# A fitted model's guesses for materials that may not exist (not simulated directly)

V(110) deposited on corundum-structured Ga2O3(01−12) / ML-r2SCAN+rVV10 (remark: this method failed a lab check) / work of separation 3.33 J/m²
Bi(0001) deposited on Ta2Si(101) / ML-r2SCAN+rVV10 (remark: this method failed a lab check) / work of separation 1.66 J/m²